## melt-quenched amorphous germanium-arsenic-selenium (25 at.% Ge, 19 at.% As and 56 at.% Se)
ML-HSE06 results
remark: a learned potential made the glass
estimated gap without tail states: 2.10 eV